Machine-learning estimates for possibly hypothetical materials.

Task: estimate the ML-DFT-r2SCAN result for In7Ga6SbP14 (R3) (at 300 K).
Answer: lattice thermal conductivity κl in the absence of isotopic disorder 11 W/m·K

Q: What does ML-DFT-r2SCAN give for Sb in Ru at 500 K?
A: The GB segregation free energy is -0.8 eV.

Task: estimate the ML-DFT-r2SCAN result for a single silicon impurity atom in Ga (gallium) (Fm-3m, No. 225).
Answer: ΔH_sol (elemental solute reference) 0.8 eV

Task: estimate the ML-r2SCAN+rVV10 result for a Ni(111) coating on Na2O(110) (remark: this method failed a lab check).
Answer: work of separation (WoS) 1.2 J m⁻²

Q: What does ML-DFT-r2SCAN give for CdInPSe (Pmn21, No. 31)?
A: The αV/3 at 300 K is 5 ×10⁻⁶ K⁻¹.

Task: estimate the ML-DFT-r2SCAN result for Ag3NbS4 (P63/mmc, No. 194).
Answer: predicted energy band gap 1.0 eV

Q: What does ML-DFT-r2SCAN give for LaAuZn3 (Cmcm, No. 63)?
A: The bulk modulus B is 82 GPa.

Task: estimate the ML-r2SCAN+U result for MnScF6 (C2/c, No. 15) (remark: without LO-TO splitting).
Answer: highest-frequency Γ mode without LO–TO splitting 651 cm-1

Q: What does ML-DFT-r2SCAN give for Sr7LaZn10In4Ag (Imm2)?
A: The ωp is 2.8 eV.

Task: estimate the ML-r2SCAN+rVV10 with HSE06 band edges result for a Pd(001) coating on K-terminated KMgF3(001).
Answer: n-type Schottky barrier 5.7 eV

Q: What does ML-DFT-r2SCAN give for the Sc2TcAg2 (11-22) surface (P-6m2, No. 187)?
A: The E_surf is 1.3 J m⁻².

Q: What does ML-r2SCAN+rVV10 with HSE06 band edges give for P-4m2 Si3Ge(210) [diamond structure (310)] on Pbcn Rh2S3(100)?
A: The VBO (film relative to the substrate) is 0.3 eV.

Q: What does ML-r2SCAN+rVV10 give for a Rh(001) coating on TaN-terminated Ta2N(−12−11) (remark: this method failed a lab check)?
A: The work of separation (WoS) is 5.3 J m⁻².

Q: What does ML-DFT-r2SCAN give for Zr3Si (Fm-3m, No. 225)?
A: The intrinsic resistivity at 300 K is 76 μΩ·cm.

Task: estimate the ML-r2SCAN+rVV10 with HSE06 band edges result for the ML SnSe/Pb(111) interface (remark: this method failed a lab check).
Answer: n-type Schottky barrier 0.6 eV

Task: estimate the ML-DFT-r2SCAN result for the ZrWTc2 (100) surface (Fm-3m, No. 225).
Answer: E_surf 3.0 J m⁻²

Q: What does ML-DFT-r2SCAN give for the Fe3Cu (111) surface (Pm-3m, No. 221)?
A: The E_surf is 2.1 J m⁻².

Task: estimate the ML-DFT-r2SCAN result for Mo16Ni31Sb (Fmm2, No. 42).
Answer: shear elastic modulus 99 GPa

Task: estimate the ML-r2SCAN+rVV10 result for a Cu(001) coating on YSi(010) (remark: this method failed a lab check).
Answer: work of separation (WoS) 2.4 J m⁻²

Task: estimate the ML-r2SCAN+rVV10 result for amorphous Al50Zr32Si18 oxide (remark: a learned potential made the glass).
Answer: mass density (ρ) 3.8 g/cc

Task: estimate the ML-HSE06 + spin-orbit coupling result for a GaSb/Zn0.75Cd0.25S0.4375Te0.5625 heterostructure, pseudomorphic on InP(001) (remark: this method failed a lab check).
Answer: VBO (first layer relative to the second layer) 1.3 eV

Q: What does ML-DFT-r2SCAN give for amorphous Al2O3 with a NbLu overlayer (remark: a learned potential made the glass; this method failed a lab check)?
A: The metal gate effective work function is 3.4 eV.

Q: What does ML-DFT-HSE06 give for a Cu-on-Se substitution (Cu_Se) in Al2GeSe (I-42d, No. 122) (remark: further charges may be stable)?
A: The transition level ε(0/-1) measured from the VBM is 0.6 eV.

Q: What does ML-DFT-r2SCAN give for Ba5Ni2(GaO3)4F2 (C2/c, No. 15) (remark: without LO-TO splitting)?
A: The highest-frequency Γ mode without LO–TO splitting is 759 cm-1.